Q: What does ML-r2SCAN give for orthorhombic MgGe$_{2}$O$_{5}$ in Pnma (temperature: 300)?
A: The mean lattice thermal conductivity with one isotope of each element at 300 K by the Boltzmann equation in r2SCAN is 6 W/(m K).

Q: What does ML-r2SCAN+rVV10 give for the ErAs(100) (Fm-3m)/KCl(100) (Fm-3m) interface (remark: this method failed a lab check)?
A: The work of separation is 0.5 J/m².